{"compound": "RhTe/Si (001) Schottky contact, with segregated Sb", "method": "ML-r²SCAN with HSE06 band edges", "remark": "this method failed a lab check", "electron injection barrier [eV]": 0.44}